{"compound": "Cs2MnTe2", "space_group": "Ibam", "system": "temperature: 300", "method": "ML-r2SCAN", "isotopically pure average lattice thermal conductivity at 300 K (r2SCAN, BTE) [W/mK]": 0.67}
{"compound": "orthorhombic Gd2SnO6 (gadolinium tin oxide)", "space_group": "P2_12_12_1, No. 19", "system": "at 300 K", "method": "ML-r2SCAN", "lattice thermal conductivity κ_pure of isotopically pure material [W/mK]": 4.3}
{"compound": "tetragonal CaAlBiO4 (calcium aluminum bismuth oxide)", "space_group": "I4cm, No. 108", "system": "at 300 K", "method": "ML-r2SCAN", "lattice thermal conductivity κ_pure of isotopically pure material [W/mK]": 4.5}
{"compound": "orthorhombic FeNiTiO4 (iron nickel titanium oxide)", "space_group": "Imma, No. 74", "system": "at 300 K", "method": "ML-r2SCAN+U", "lattice thermal conductivity κ_pure of isotopically pure material [W/mK]": 11.8}
{"compound": "tetragonal Ba2CoNbO6 (barium cobalt niobium oxide)", "space_group": "I4/mmm, No. 139", "system": "at 300 K", "method": "ML-r2SCAN+U", "lattice thermal conductivity κ_pure of isotopically pure material [W/mK]": 6.1}
{"compound": "orthorhombic InSc3O6 (indium scandium oxide)", "space_group": "Ibam, No. 72", "system": "temperature: 300", "method": "ML-r2SCAN", "isotopically pure average lattice thermal conductivity at 300 K (r2SCAN, BTE) [W/mK]": 5.7}
{"compound": "orthorhombic Pb2CdO2Cl2", "space_group": "Immm, No. 71", "system": "at 300 K", "method": "ML-r2SCAN+rVV10", "lattice thermal conductivity κ_pure of isotopically pure material [W/mK]": 1.79}
{"compound": "monoclinic copper stannate (CuSnO3)", "space_group": "C2/c, No. 15", "system": "at 300 K", "method": "ML-r2SCAN+U", "lattice thermal conductivity κ_pure of isotopically pure material [W/mK]": 10.4}